# Properties predicted by machine learning for materials that may not exist

Task: estimate the ML-HSE result for rock-salt sodium iodide.
Answer: electronic permittivity 3.2

Q: What does ML-HSE06, on the structure from r2SCAN give for strontium chromate(VI) (I4₁/amd, No. 141)?
A: The electronic permittivity in HSE06 is 3.1.

Q: What does ML-r2SCANh give for Pr2Si2O5Se2 (I4/mmm)?
A: The electronic permittivity is 4.2.

Task: estimate the ML-HSE result for YOBr (P4/nmm).
Answer: electronic permittivity 3.9